* chalcopyrite BeGeP2: an ML model of an independent-particle absorption spectrum (r²SCAN, shifted to HSE06's gap) birefringence at 589 nm 0.05
* Ca2Mg14MnBe7Te10Se14 (space group P1, #1): ML-hybrid DFT (HSE06) refractive index 2.2
* francium thallium indium chloride (FrTl2InCl4) (space group P2, #3): ML-r²SCAN + spin-orbit coupling conduction spin splitting coefficient α 0.545 eV Å
* AgAuO (space group I4/mmm): ML-r²SCAN shifted to the HSE06 gap birefringence at long wavelengths 0.18
* radium nickel nitride (Ra2NiN2) (space group I4/mmm, #139): ML-DFT (r2SCAN) vibrational free energy (1000 K) -408 meV/atom
* barium strontium bismuth oxide (Ba3Sr3Bi4O12) (space group P-1, #2): ML-r²SCAN+rVV10 density 6.6 g/cm³
* LaSrN4In2 (space group C2/m): ML-DFT (r2SCAN) resistivity times mean free path 39 ×10⁻¹⁶ Ω m²
* CsTlFe2Br8 (space group P-1): ML-r²SCAN+U+rVV10 shifted to the HSE06 gap Abbe number 8
* OsOCl4 (space group P2_1/c, #14): ML-r²SCAN+rVV10 shifted to the HSE06 gap birefringence at long wavelengths 0.22
* TlAu(IO3)4 (space group P1, #1): ML-DFT (r2SCAN) widest phonon gap 120 cm-1
* ZnSe–Ge0.125Si0.875 heterointerface (substrate: GaAs(001)): ML-HSE06 + spin-orbit coupling predicted first layer's gap 2.2 eV
* MnGeTeO6 (space group Pna2_1, #33): ML-r²SCAN+U largest spin moment within a sphere 4.2 μB